# Learned estimates of DFT results for possibly hypothetical materials

| Compound | Symmetry | Method | Mean atomic volume [Å3/atom] |
|---|---|---|---|
| LiTi9Ta4NS25 | P3, no. 143 | ML-r2SCAN | 20 |